These calculated values have been blurred a little, so none is exact

| Formula | Case | Theory | Pairing energy (> 0 is attractive) for La_{Hf}′ + Nb_{Hf}^× -> (La_{Hf}-Nb_{Hf})′ [eV] |
|---|---|---|---|
| monoclinic HfO2 | lanthanum–niobium complex (La_{Hf}–Nb_{Hf}) | approximate hybrid DFT (HSE06) | 0.32 |